ML estimates for real and hypothetical materials.

According to ML-r2SCAN+rVV10, La(001) bonded to LiGaO2(100) (remark: this method failed a lab check) has a separation work of 2.8 J/m².
According to ML-r2SCAN+rVV10, Ir(001) bonded to MgF2(101) (remark: this method failed a lab check) has a separation work of 0.7 J/m².
At the ML-r2SCAN+rVV10 level, Pt3Sn(111) bonded to ZnF2(100) (remark: this method failed a lab check) shows a separation work of 0.5 J/m².
At the ML-r2SCAN+rVV10 level, Ta(110) bonded to Al2SiO5(101) (remark: this method failed a lab check) shows a separation work of 1.5 J/m².